{"formula": "TcCu4Al3", "sg": "P4/mmm", "xc": "ML-r2SCAN", "volume-normalised absorption cross-section of a small spherical particle in water over 400–700 nm [μm²/μm³]": 14.0}
{"formula": "NaGdWO4(SO4)", "sg": "R3m", "xc": "ML-HSE06", "estimated E_g^SOC [eV]": 5.72}
{"formula": "N2TeS2", "sg": "C2/m", "case": "at 300 K", "xc": "ML-r2SCAN+rVV10", "median group velocity of heat-carrying phonons [km/s]": 2.76}
{"formula": "La2Zn27Co15Pd2", "sg": "R-3m", "xc": "ML-r2SCAN", "θ_Debye [K]": 334}
{"formula": "SnGaPdPt", "sg": "No. 216", "xc": "ML-r2SCAN", "interband part of Im ε(ω) at a photon energy of 1.25 eV": 14.5}
{"formula": "Ti6ThCeN3O22", "sg": "No. 8", "case": "300 K", "xc": "ML-r2SCAN", "κ-weighted median phonon relaxation time [ps]": 4.2}
{"formula": "Mg2SiO4", "sg": "No. 62", "case": "300 K", "xc": "ML-r2SCAN+U", "κ_L along c [W/(m K)]": 13.0}
{"formula": "Cu2Si2O5", "sg": "No. 70", "xc": "ML-r2SCAN+U and HSE06", "refractive index": 1.69}